compound & symmetry & system & method & κ$_{lat}$ (c axis) [W m-1 K-1] \\
\hline
CaBi$_2$SnO$_6$ & Amm2 & 300 K & ML-DFT-r2SCAN & 1.78 \\
double perovskite Sr2MgUO6 & - & 300 K & ML-DFT-r2SCAN & 3.17 \\
ScCrTeO$_6$ & P$\bar{3}$1c & 300 K & ML-r²SCAN+U & 12.0 \\
CdCa$_2$O$_3$ & C2/m & 300 K & ML-DFT-r2SCAN & 6.6 \\
Zn$_5$Te$_4$S & Imm2 & 300 K & ML-r²SCAN+rVV10 & 8.8 \\
SnC & P3m1 & 300 K & ML-DFT-r2SCAN & 54 \\
Mg$_2$Al$_2$Se$_4$S & P$\bar{3}$m1 & 300 K & ML-DFT-r2SCAN & 1.17 \\
DyAlO3 & P-1 & at 300 K & ML-DFT-r2SCAN & 4.4 \\
LaTbSc$_2$Te$_2$Se$_4$ & P$\bar{3}$m1 & 300 K & ML-r²SCAN+rVV10 & 1.36 \\
TlAg12Ga5B6O24 & C2 & at 300 K & ML-DFT-r2SCAN & 1.07 \\
Hf$_2$N$_2$S & Immm & 300 K & ML-DFT-r2SCAN & 8.9 \\
Ga$_2$CrVSe$_6$ & R3 & 300 K & ML-r²SCAN+U & 3.14 \\